Surrogate-model predictions

[ML-HSE06] HfZrO4 [Pc], Al atom occupying a Zr site next to substitutional In on the Hf sublattice, an ordered alloy (remark: shallow levels aren't counted): transition level above valence band (0/-2) = 1.42 eV
[ML-estimated HSE06] germanium, Pt_Ge-Sn_Ge pair: defect-pair binding energy for Pt_Ge(-1) + Sn_Ge(0) → Pt_Ge–Sn_Ge(-1) = 0.1 eV
[ML-HSE06] 4H-SiC [P63mc], substitutional As on the Si sublattice paired with a Cr_i interstitial: complex binding energy for total charge 0 = 0.72 eV
[surrogate HSE06] θ-Al2O3, complex of F occupying one O site and a single Ta atom replacing Al at nearest-neighbour separation: binding energy (positive if they attract) (F_O(-1) + Ta_Al(0) → F_O–Ta_Al(-1)) = 1.79 eV
[ML-predicted HSE06] α-quartz SiO2, complex of Ga in place of one Si atom and a Te atom occupying an O site (remark: shallow levels aren't counted): transition level above valence band (+3/+1) = 1.01 eV
[ML-predicted r2SCAN] ZrN [Fm-3m], substitutional Al on the N sublattice diffusing with a N vacancy, rock-salt: migration barrier = 3.99 eV
[ML-estimated HSE06] zinc-blende SiGe [F-43m], Al on Ge's site next to W on Ge's site, an ordered alloy (remark: shallow levels aren't counted): charge transition level (+1/0) below the conduction band minimum = 0.38 eV
[ML-predicted HSE06] HfSiO4 [I41/amd], N_O-W_Si pair: complex binding energy for total charge -3 = -0.49 eV